Provenance: each value below was estimated by a machine-learned model emulating the named method, and none was calculated or measured. Some random noise has been added.

ML-predicted HSE06 | the Ni-Mn pair (Ni_i–Mn_Si) in zinc-blende SiGe (modeled as an ordered alloy) | association energy (neutral defects, positive = bound) | 1.61 eV
The ML-predicted HSE06 prediction for the E_bind (positive means attraction) for neutral defects of substitutional nickel on the gallium site next to substitutional tin on the indium site in CuAu-I ordered In₀.₅Ga₀.₅As (compositionally ordered alloy) is 0.3 eV.
In this work, the relaxed adhesion energy (work per area to split the interface, minimized over which surface keeps the impurity) for the Bi (0001)/MoSi<sub>2</sub> (101) stack with 1.75 ML of Cl between the layers (remark: not checked against measurements) at the ML-predicted r2SCAN level is 0.0 J/m².
Q: What is the ML-predicted HSE06 binding energy (positive if they attract) (between neutral defects) for a zirconium atom occupying a germanium lattice site next to a vanadium atom occupying a silicon lattice site in zinc-blende SiGe (an ordered alloy)? A: 2.18 eV.
Within the ML-predicted r2SCAN approximation, the segregation energy (dopant energy at the best interface site minus that inside the semiconductor) for the N_Si substitutional defect at the interface of Mo<sub>3</sub>Si on Si (111) (remark: an idealized interface) takes the value about -2.1 eV.
Modelling a pair made of a substitutional selenium impurity and a titanium interstitial in germanium with ML-predicted HSE06, one finds that the binding energy (positive if they attract) (between neutral defects) is 1.4 eV.
Property: E_bind (neutral pair from neutral constituents, > 0 is attractive); system: the Li_i–Vac_O complex in sinoite (disilicon dinitride oxide); ML-predicted HSE06 value: 2.4 eV.
Note on C on Si's site next to Hf on Si's site in diamond cubic Si (Fd-3m): association energy (positive if bound) for neutral pair from neutral constituents with ML-predicted HSE06 is 1.7 eV.
ML-predicted r2SCAN relaxed work of separation for the Ag (001)-on-HfSi (111) interface carrying an amount of B equivalent to 1/3 ML (remark: not checked against measurements): 2.22 J/m².
Turning to B occupying one Mo site next to a single Bi atom replacing S in 1L MoS<sub>2</sub>, the ML-predicted HSE06 pair binding strength (energy by which the neutral pair lies below its separate neutral constituents) amounts to 1.7 eV.
As for the (N_i + H_Ge) complex in diamond-cubic germanium (Fd-3m, #227), the pair binding energy for neutral pair from neutral constituents (energy cost of separating the pair) with ML-predicted HSE06 comes out at about 2.2 eV.
In this work, the binding energy (positive if they attract) (between neutral defects) for a nearest-neighbor V_O–Au_i pair in bromellite (BeO) at the ML-predicted HSE06 level is 8.63 eV.
Density functional theory with ML-predicted r2SCAN puts the work of separation (relaxed, with the impurity staying on whichever surface gives the lower energy) for a layer of Pd (111) on a substrate of MgAl<sub>2</sub>O<sub>4</sub> (001) with F at a dose of 1.1e15 cm^-2 sandwiched between them (remark: not checked against measurements) at 0.59 J/m².
For reference, the ML-predicted HSE06 binding energy Eb (isolated defects minus complex) for neutral defects for the Mo-Ru pair (Mo_Ga–Ru_Ga) in zinc-blende GaAs (F-43m) is about 0.73 eV.
